Task: estimate the ML-r2SCAN+rVV10 result for I-42d AgGaSe2(101) on P63/mmc SrAgP(10-10) (remark: this method failed a lab check).
Answer: ideal work of separation (W_sep) 0.83 J/m²

Task: estimate the ML-PBE0 result for a silicon substitutional on gallium (Si_{Ga}) in GaN (space group P6₃mc) (remark: further charges may be stable).
Answer: transition level ε(0/+) measured from the VBM 3.36 eV

Q: What does ML-r2SCAN with hybrid band edges give for the Er₀.₆Sc₀.₄O₁.₂₉N₀.₁₄/GaN heterojunction (remark: a learned potential made the glass; this method failed a lab check; 4f levels left out)?
A: The ΔE_c (Er₀.₆Sc₀.₄O₁.₂₉N₀.₁₄ relative to GaN) is 1.43 eV.

Q: What does ML-r2SCAN+rVV10 with HSE06 band edges give for a nitrogen substitutional on selenium (N_{Se}) in WSeS (space group P6₃mc) (optimal growth conditions for forming the defect) (remark: further charges may be stable)?
A: The formation energy (E_F = E_g/2) is 0.83 eV.

Task: estimate the ML-r2SCAN+U result for BaFeAlSnO₆ (space group F-43m).
Answer: estimated band-gap energy 2.42 eV

Q: What does ML-r2SCAN+U give for Ba₆La₂Fe₄O₁₅ (space group Cc)?
A: The effective mass of holes is 17.5 mₑ.

Q: What does ML-r2SCAN+rVV10 with HSE06 band edges give for a tetragonal HfO₂(100)/AlInP₂(100) [zincblende (110)] heterostructure?
A: The ΔE_v (HfO₂ relative to AlInP₂) is -3.48 eV.

Q: What does ML-r2SCAN+rVV10 give for Na₃AgS₂ (space group Ibam) (at a temperature of 300 K)?
A: The κ_L (isotopically pure) is 1.90 W/(m·K).

Q: What does ML-r2SCANh give for Zr₂SnO₆ (space group Pbcn) (remark: without LO-TO splitting)?
A: The ω_max(Γ) is 783 1/cm.

Task: estimate the ML-r²SCAN result for HoNi4In (space group Cmmm) (remark: 4f levels left out).
Answer: estimated band-gap energy 0.00 eV

Task: estimate the ML-HSE06 result for the (1 1 1) face of Cs₂Fe₂VO₅(PO₄) (space group C2/m) (from the bulk band edges).
Answer: ionization potential (IP) 6.65 eV

Q: What does an ML model of a dielectric-dependent hybrid + spin-orbit coupling give for the Y₀.₅Bi₀.₅InO₃/LaAl₀.₂₅Sc₀.₇₅O₃ heterojunction grown on SrZr₀.₂₅Ti₀.₇₅O₃(001) (remark: this method failed a lab check)?
A: The ΔE_v (Y₀.₅Bi₀.₅InO₃ relative to LaAl₀.₂₅Sc₀.₇₅O₃) is 0.91 eV.

Q: What does ML-HSE06 give for an oxygen vacancy (V_{O}) in NaAcW₂O₈ (space group I-4) (remark: further charges may be stable)?
A: The transition level ε(0/+) measured from the VBM is 3.65 eV.

Task: estimate the ML model of a learned potential result for amorphous Si25Sb21S54.
Answer: ρ_mass 2.60 g/cc

Task: estimate the ML-r2SCAN+rVV10 result for Cr(110) on TiSi-ended Ti5Si3(0001) (Mn5Si3 structure) (remark: this method failed a lab check).
Answer: separation work 3.74 J/m²

Q: What does ML-r2SCAN with HSE06 band edges give for interstitial copper (Cuᵢ) in ordered Ba₀.₅Ca₀.₅O (space group Pnma) (optimal growth conditions for forming the defect) (remark: further charges may be stable)?
A: The formation energy (E_F = E_g/2) is 2.50 eV.

Task: estimate the ML-HSE06 + spin-orbit coupling result for Si0.4375Ge0.5625/AlP on In0.25Ga0.75As(001) (remark: this method failed a lab check).
Answer: ΔE_v (Si₀.₄₃₇₅Ge₀.₅₆₂₅ relative to AlP) 1.10 eV

Q: What does ML-r²SCAN give for Hf₅Cd (space group R32)?
A: The E_form is 0.03 eV atom⁻¹.

Q: What does ML-HSE06 + spin-orbit coupling give for the In₀.₅₆₂₅Al₀.₄₃₇₅As₀.₁₂₅P₀.₈₇₅/GaAs heterojunction grown on Zn₀.₆₂₅Cd₀.₃₇₅S(001) (remark: this method failed a lab check)?
A: The ΔE_c (GaAs relative to In₀.₅₆₂₅Al₀.₄₃₇₅As₀.₁₂₅P₀.₈₇₅) is -0.05 eV.

Task: estimate the ML-r²SCAN result for Sn in the W matrix (T = 750 K).
Answer: grain boundary segregation free energy -1.53 eV

Task: estimate the ML-r²SCAN result for Be2CdSn4GeN6 (space group P-1).
Answer: static relative permittivity 17.4

Q: What does ML-r²SCAN give for Tl₂PaSbO₆ (space group Fm-3m)?
A: The electron effective mass m* is 6.1 mₑ.

Task: estimate the ML-r2SCAN+U and HSE06 result for Na₂NiO₂ (space group I4/mmm).
Answer: electronic dielectric constant 2.93

Q: What does ML-r2SCAN with HSE06's shift give for amorphous Ta₂O₅–Nb₂O₅–Y₂O₃ (58 mol% Ta₂O₅, 35 mol% Nb₂O₅, 7 mol% Y₂O₃) (remark: a learned potential made the glass; this method failed a lab check)?
A: The estimated Tauc optical gap is 4.37 eV.

Task: estimate the ML-r²SCAN result for DyGaZn (space group P6₃/mmc).
Answer: room-temperature resistivity 26.2 μΩ·cm

Task: estimate the ML-r2SCAN+U result for SrMoSbO₆ (space group Imma) (remark: without LO-TO splitting).
Answer: ω_max(Γ) 836 1/cm

Q: What does ML-HSE06 give for the Sr₂Cu(HSeO₃)₂(SeO₃)₂ (0 0 1) surface (space group P-1) (from the bulk band edges)?
A: The ionization potential (IP) is 7.33 eV.

Task: estimate the ML-r2SCAN+rVV10 result for monolayer MoSSe (S side down) on MoSi2(110).
Answer: unrelaxed work of separation W_sep 1.01 J/m²

Q: What does ML-r2SCAN with hybrid band edges give for the B₀.₈Ga₀.₂O₁.₅/ML WS₂ heterojunction (remark: a learned potential made the glass; this method failed a lab check)?
A: The ΔE_c (B₀.₈Ga₀.₂O₁.₅ relative to WS₂) is 2.10 eV.

Q: What does ML-r2SCAN+D4 give for CaYCu₁₀ (space group Cmm2)?
A: The estimated band-gap energy is 0.00 eV.

Q: What does ML-r²SCAN give for DyMn3Tl2Pd57Au (space group I4/mmm)?
A: The bulk elastic modulus is 171 GPa.

Task: estimate the ML-r2SCAN+rVV10, from the Fermi surface result for In₃Ag₂ (space group C2/c).
Answer: ⟨ω_p⟩ 6.38 eV